Machine-learning estimates, not calculations

R-3 La4Ti3O12(0001) on C2/c BiVO4(11-1) by surrogate r2SCAN+rVV10 => work of separation 0.9 J/m²
Heusler Co2MnSn (100) on a fcc Ag (100) substrate by surrogate r2SCAN+rVV10 => work of separation 3.23 J/m²
rhombohedral HgIn (01-12) on an orthorhombic YSi (010) substrate by surrogate r2SCAN+rVV10 => work of separation 1.63 J/m²
monoclinic Y2MoO6 (100) on a kesterite Cu2ZnSnS4 (100) substrate by surrogate r2SCAN+rVV10 => work of separation 1.41 J/m²
tetragonal Nb5Te4 (110) on a C15 YPt2 (110) substrate by surrogate r2SCAN+rVV10 => work of separation 1.55 J/m²
Cccm SrGa2Te4(010) on P-3m1 Nd2O2S(0001) by surrogate r2SCAN+rVV10 => work of separation 0.51 J/m²
B2 ErMg (100) on a cubic Fe4N (100) substrate by surrogate r2SCAN+rVV10 => work of separation 3.2 J/m²
hexagonal TaB2 (10-11) on a C15 ZrW2 (110) substrate by surrogate r2SCAN+rVV10 => work of separation 4.59 J/m²
Ce(111) on La2O3(0001) (A-type sesquioxide structure) by surrogate r2SCAN+rVV10 (remark: this method failed a lab check: a work of adhesion's change between two substrates) => work of separation 1.28 J/m²
Cmce BaSiN2(010) on Pnma LaGaO3(100) by surrogate r2SCAN+rVV10 => work of separation 0.68 J/m²
cubic Ir3Ge7 (110) on a tetragonal Sr2Nb5O9 (001) substrate by surrogate r2SCAN+rVV10 => work of separation 1.39 J/m²
orthorhombic HfTe5 (010) on a tetragonal Ti4O5 (100) substrate by surrogate r2SCAN+rVV10 => work of separation 1.21 J/m²
fcc Th (110) on a tetragonal CuAl2 (211) substrate by surrogate r2SCAN+rVV10 => work of separation 2.62 J/m²
hexagonal SrPd5 (10-10) on a cubic FeNi3 (100) substrate by surrogate r2SCAN+rVV10 => work of separation 3.69 J/m²
I4/mmm Ba4Sb2O(001) on F-43m BeTe(110) by surrogate r2SCAN+rVV10 => work of separation 0.29 J/m²
orthorhombic NiSi (001) on a cubic OsSi (100) substrate by surrogate r2SCAN+rVV10 (remark: this method failed a lab check: work of separation) => work of separation 3.76 J/m²
rhombohedral Ga2O3 (0001) on a cubic GaSb (111)B substrate by surrogate r2SCAN+rVV10 => work of separation 1.23 J/m²
tetragonal CdSiAs2 (101) on a cubic Si (100) substrate by surrogate r2SCAN+rVV10 => work of separation 1.04 J/m²
Pm-3m HfRu(100) on Pa-3 RuTe2(100) by surrogate r2SCAN+rVV10 (remark: this method failed a lab check: work of separation) => work of separation 2.89 J/m²
pyrite-type CuS2 (100) on a cubic NaF (100) substrate by surrogate r2SCAN+rVV10 (remark: this method failed a lab check: work of separation) => work of separation 0.25 J/m²
R-3m PtCoO2(0001) on Ama2 Sr2SnS4(100) by surrogate r2SCAN+rVV10 (remark: this method failed a lab check: work of separation) => work of separation 2.29 J/m²
Mo (110) deposited on Hf-terminated aluminium diboride-type HfB2 (0001) by surrogate r2SCAN+rVV10 (remark: this method has passed no lab check, and failed one on pairs that react) => work of separation 5.03 J/m²
P-AuBr (001) on a rhombohedral LiRhO2 (10-14) substrate by surrogate r2SCAN+rVV10 => work of separation 0.51 J/m²
hexagonal Ru (10-11) on a trigonal Li2ZrF6 (20-21) substrate by surrogate r2SCAN+rVV10 (remark: this method failed a lab check: work of separation) => work of separation 0.31 J/m²
tetragonal Y2BiO2 (001) on a rhombohedral Bi4Se3 (0001) substrate by surrogate r2SCAN+rVV10 => work of separation 2.56 J/m²
orthorhombic HfSi2 (021) on a TaN (10-11) (P-62m) substrate by surrogate r2SCAN+rVV10 => work of separation 2.74 J/m²
Y(0001) on NiSi(011) (MnP structure) by surrogate r2SCAN+rVV10 (remark: this method has passed no lab check, and failed one on pairs that react) => work of separation 3.46 J/m²
cubic YPd3 (100) on a B2 TbMg (100) substrate by surrogate r2SCAN+rVV10 => work of separation 3.57 J/m²
trigonal Zr5Te6 (10-11) on a bcc Na (110) substrate by surrogate r2SCAN+rVV10 => work of separation 0.75 J/m²
P-6m2 TaN(10-11) on R-3m RbDyO2(10-11) by surrogate r2SCAN+rVV10 (remark: this method failed a lab check: work of separation) => work of separation 0.76 J/m²
C2/m CuAl(11-2) on Fm-3m ErSb(100) by surrogate r2SCAN+rVV10 => work of separation 1.49 J/m²
Al (001) deposited on S-terminated 211 MAX-type Ti2SC (0001) by surrogate r2SCAN+rVV10 (remark: this method has passed no lab check, and failed one on pairs that react) => work of separation 1.72 J/m²